{"compound": "Zn2SiS4", "space_group": "C2221", "system": "neutral S vacancy, S-rich", "method": "ML-DFT (r2SCAN)", "E_f [eV]": 3.0}